Estimated by a model fitted to DFT

Formula & Space group & Case & Method & Result \\
\hline
SnO & P4/nmm & interstitially diffusing Co, q = +1, tetragonal & ML-predicted r2SCAN & migration barrier 0.77 eV \\
SnO2 & - & interstitial Mn atom carrying total charge +4, rutile & ML-predicted r2SCAN & diffusion barrier 1.23 eV \\
GaAs & - & diffusing Pd interstitials in the +2 charge state, zinc-blende & estimated r2SCAN & migration barrier 0.65 eV \\
ZnS & F-43m & fluorine migration by the interstitial mechanism, zinc-blende, charge +1 & ML-r2SCAN & long-range migration barrier 1.38 eV \\
zinc-blende ZnTe & - & Nb(i)(+1) & ML-predicted HSE06 & long-range migration barrier 1.18 eV \\
θ-Al2O3 & - & interstitial N atoms in charge state +3 & ML-estimated r2SCAN & migration enthalpy 1.01 eV \\
YOF & R-3m & W on the Y site paired with a Y vacancy in charge state 0, rhombohedral & ML-predicted r2SCAN & migration barrier 3.57 eV \\
HfSiO4 & I41/amd & diffusing Mn interstitials in the +3 charge state, zircon-type & surrogate r2SCAN & activation energy for migration 0.72 eV \\
zircon, ZrSiO4 & - & interstitially diffusing In [+1] & ML-estimated r2SCAN & energy barrier for diffusion (excluding formation) 0.16 eV \\
LaAlO3 & R-3c & Sb migration by the interstitial mechanism, rhombohedral, charge -1 & estimated HSE06 & migration barrier 0.87 eV \\
AlAs & F-43m & Ga interstitial, q = +1, zinc-blende & ML-estimated r2SCAN & hopping barrier for long-range diffusion 1.22 eV \\
GaSb & F-43m & Ta migration by the interstitial mechanism, zinc-blende, charge +2 & ML-r2SCAN & migration barrier 1.62 eV \\
BeO & P63mc & Ta migration by the interstitial mechanism, wurtzite, charge +5 & estimated r2SCAN & migration energy 3.43 eV \\
SiGe & F-43m & mobile interstitial Mg with charge 0, ordered zinc-blende & ML-predicted HSE06 & migration energy 1.44 eV \\
tetragonal SrTiO3 & - & Ba(i) carrying total charge +2 & surrogate HSE06 & diffusion barrier 1.37 eV \\
C & Fd-3m & Ag hopping via vacancies, diamond-cubic, on C's site, paired with a vacancy of C, charge -1 & surrogate r2SCAN & migration barrier 9.53 eV \\
monoclinic gallium sesquioxide (Ga2O3) & C2/m & vanadium diffusing interstitially, β-phase, charge state +4 & ML-predicted r2SCAN meta-GGA & migration barrier 0.94 eV \\
4H-SiC & - & Sn on Si moving with a neighbouring V_Si [+2] & ML-estimated r2SCAN & migration enthalpy 6.63 eV \\
WSe2 & - & +1 state of mobile interstitial P, bulk 2H & surrogate r2SCAN & migration barrier 1.08 eV \\
TaC & - & S_Ta–V_Ta complex, rock-salt & ML-r2SCAN & activation energy for migration 4.83 eV \\
zinc-blende ZnSe & - & Si_Zn-V_Zn pair with charge 0 & ML-estimated r2SCAN & migration barrier 1.94 eV \\
zinc-blende GaP & - & Sn in interstitial configuration carrying total charge +2 & ML-estimated r2SCAN & migration barrier 1.35 eV \\
InGaAs2 & - & Mn atom at an interstitial site carrying total charge +3, ordered zinc-blende & surrogate r2SCAN & migration enthalpy 0.88 eV \\
wurtzite AlN & - & Ta_Al bound to a nearest-neighbour Al vacancy in charge state -1 & ML-estimated HSE06 & activation energy for migration 2.87 eV \\
InP & F-43m & Ge migration by the interstitial mechanism, zinc-blende, charge 0 & ML-r2SCAN & migration barrier 0.79 eV \\
Si3N4 & - & Mn interstitial, q = +3, β-phase & ML-estimated HSE06 & diffusion barrier 0.44 eV \\
bixbyite Sc2O3 & - & mobile interstitial Cu, q = +1 & ML-estimated r2SCAN & rate-limiting migration barrier 0.85 eV \\
ZrO2 & P42/nmc & interstitial Nb atoms in charge state +3, tetragonal & estimated HSE06 & migration barrier 1.92 eV \\
BN & - & La_B–V_B complex in the -3 charge state, zinc-blende & surrogate r2SCAN & migration barrier 4.07 eV \\
Au & Fm-3m & Sr_Au-V_Au pair, fcc & ML-r2SCAN & long-range migration barrier 1.72 eV \\
germanium & - & +2 state of interstitial Si & ML-estimated r2SCAN & migration barrier 0.98 eV \\
bixbyite Y2O3 & - & Lu_Y-V_Y pair with charge -3 & ML-HSE06 & hopping barrier for long-range diffusion 2.85 eV \\